Estimated by a model fitted to DFT

compound	symmetry	case	method	result
alpha-SnO	P4/nmm	Hf on Sn's site next to Hf on Sn's site	estimated HSE06	binding energy (positive if they attract) (between neutral defects) 0.11 eV
diamond cubic Si	-	complex formed by N on a lattice site and Ag on a lattice site	ML-predicted HSE06	binding energy (positive if they attract) (between neutral defects) 1.88 eV
zinc-blende Si0.5Ge0.5	F-43m	complex formed by a vacant Si site and Ca incorporated on the Ge sublattice, an ordered alloy	ML-estimated HSE06	binding energy (positive if they attract) (Fermi level at the conduction band's bottom) 0.92 eV
zinc-blende GaSb	-	complex formed by S incorporated on the Sb sublattice and B incorporated on the Ga sublattice	ML-HSE06	binding energy (positive if they attract) (B_Ga(0) + S_Sb(-1) → B_Ga–S_Sb(-1)) 0.04 eV
wurtzite BeO	P63mc	complex formed by a vacant Be site and Ta incorporated on the Be sublattice	estimated HSE06	binding energy (positive if they attract) (Fermi level at the valence band's top) -0.51 eV
hexagonal BN	-	complex formed by Ta incorporated on the B sublattice and Ta incorporated on the B sublattice	surrogate HSE06	binding energy (positive if they attract) (Ta_B(-1) + Ta_B(0) → Ta_B–Ta_B(-1)) 2.06 eV
beta-Ga2O3	C2/m	complex formed by Te incorporated on the O sublattice and N incorporated on the O sublattice	surrogate HSE06	binding energy (positive if they attract) (between neutral defects) 0.29 eV
diamond-cubic Ge	Fd-3m	interstitial F next to interstitial Na	ML-HSE06	binding energy (positive if they attract) (Fermi level at the conduction band's bottom) 0.53 eV
C	Fd-3m	complex formed by Li in an interstitial position and Sn on a lattice site	ML-HSE06	binding energy (positive if they attract) (between neutral defects) 1.37 eV
α-Al2O3	-	complex formed by Zr incorporated on the Al sublattice and Sn incorporated on the Al sublattice	ML-estimated HSE06	binding energy (positive if they attract) (Sn_Al(-1) + Zr_Al(0) → Sn_Al–Zr_Al(-1)) 1.14 eV
wurtzite AlN	P63mc	complex formed by Sc incorporated on the Al sublattice and Fe incorporated on the Al sublattice	estimated HSE06	binding energy (positive if they attract) (Fe_Al(0) + Sc_Al(0) → Fe_Al–Sc_Al(0)) 0.05 eV
ordered Hf0.5Zr0.5O2	Pc	complex formed by P incorporated on the O sublattice and Mn incorporated on the Hf sublattice, an ordered alloy	estimated HSE06	binding energy (positive if they attract) (between neutral defects) 2.76 eV